These calculated values have been blurred a little, so none is exact

- MgO [Fm-3m], interstitial H beside a Ga atom occupying a Mg site: approximate HSE06 binding energy with pair and constituents neutral 2.68 eV
- polar orthorhombic HfO2, complex of a La atom occupying a Hf site and a vacancy on the O site: approximate HSE06 thermodynamic charge transition level (+2/+1) from the valence band 0.58 eV